Machine-learning estimates, not calculations

surrogate r2SCAN+rVV10 run on hexagonal LaCu₂(0001) on top of cubic PbS(111) (remark: this method failed a lab check: work of separation) finished: work of separation per unit area = 2 J/m2
surrogate r2SCAN+rVV10 run on R-3c Cr2O3(0001) on R-3c InF3(0001) finished: work of separation per unit area = 1.3 J/m2